These calculated values have been blurred a little, so none is exact

baddeleyite-type HfO$_{2}$, nearest-neighbor N$_{O}$–Nb$_{Hf}$ pair by approximate HSE06 → association energy for Fermi level in the middle of the gap (isolated defects minus complex) 0.75 eV
3C-SiC [F$\bar{4}$3m], nearest-neighbor B$_{Si}$–H$_{i}$ pair by approximate HSE06 → association energy for Fermi level at the conduction band minimum (isolated defects minus complex) 1.4 eV